Please note that all values here are machine-learned estimates of the indicated method's results, not actual calculations or measurements. Some random noise has been added.

Note on the N-Ni pair ($\mathrm{N_{O}}$–$\mathrm{Ni_{Al}}$) in θ-alumina (C2/m): binding energy (positive if they attract) (between neutral defects) with ML-estimated HSE06 is 1.5 eV.
Density functional theory with ML-estimated r2SCAN+rVV10 puts the relaxed work of separation for the interface between Bi(0001) and Pd$_2$Si(0001) containing chlorine at a coverage of 1.89 ML (remark: this method has passed no lab check, and failed one on pairs that react) at 1.0 J/m^2.
In ML-estimated r2SCAN+rVV10, the film-substrate work of separation (including relaxation, with the impurity remaining on the surface where it is more stable) associated with Sn(100) in contact with TaC(001) across an interface containing nitrogen at a coverage of 1 ML (remark: this method has passed no lab check, and failed one on pairs that react) is about 1.1 J/m^2.
Property: association energy (energy released on pairing) for neutral pair from neutral constituents; system: the hafnium-barium pair (Hf<sub>i</sub>–Ba<sub>Ge</sub>) in germanium (Ge); ML-estimated HSE06 value: 2.7 eV.
Based on ML-estimated HSE06, the binding energy Eb for neutral defects (> 0 is attractive) for Si on W's site next to interstitial S in 2H-WS2 (P63/mmc) is estimated at 0.5 eV.
Within the ML-estimated r2SCAN approximation, the interfacial segregation energy for an interstitial lithium atom sitting between the amorphous Y$_2$O$_3$ film and the Si(001) surface (remark: an idealized interface; a learned potential made the glass) takes the value -1.84 eV.
If you need the dopant segregation energy for antimony occupying one Ge site at the interface between RhSi and Ge(001) (remark: an idealized interface), ML-estimated r2SCAN gives -1.2 eV.
Note that the ML-estimated HSE06 pair binding strength (energy by which the neutral pair lies below its separate neutral constituents) for an adsorbed titanium atom captured by the Se monovacancy in single-layer MoSe$_2$ is 2.94 eV.
Density functional theory with ML-estimated HSE06 puts the binding energy (drop in energy from two distant neutral defects to one neutral pair) for a single bismuth atom replacing W and one cadmium atom in place of a host W atom in adjacent positions in the single-layer WSe$_2$ lattice at about 1.5 eV.
